| Crystal | Symmetry | System | Functional | Remark | Result |
|---|---|---|---|---|---|
| CsYCdSe3 | Cmcm | (010) surface | ML-r2SCAN+rVV10 | - | ionization potential 3.2 eV |
| Ni₅Mn₂Si | Pbam, orthorhombic | - | ML-r2SCAN | - | formation energy -0.4 eV/atom |
| FeIn₇O₁₂ | C2/c, monoclinic | Fe–In antisite pair, charge: 0 | ML-r2SCAN | - | energy to exchange two nearby atoms 0.7 eV |
| Sc₄PTeSe₂ | P2/m, monoclinic | - | ML-r2SCAN+rVV10 | - | estimated band gap 0.0 eV |
| TaBr4 | C2/m | (001) surface, from the bulk band edges | ML-r2SCAN+rVV10 | - | ionization potential 6.1 eV |
| Ba₃CaGe | P-6, hexagonal | - | ML-r2SCAN | - | bulk modulus 14 GPa |
| β-(Al₀.₂₅Ga₀.₇₅)₂O₃/β-(Al₀.₆₂₅Ga₀.₃₇₅)₂O₃ heterostructure on a (−201) β-Al₁.₅In₀.₅O₃ substrate | - | - | an ML model of a dielectric-dependent hybrid + SOC | this method failed a lab check | hole barrier from the first layer into the second 0.3 eV |
| amorphous strontium zinc oxide (Sr₀.₅₇Zn₀.₄₃O) | - | - | ML-r2SCAN+rVV10 | a learned potential made the glass | density 4.9 g/cm³ |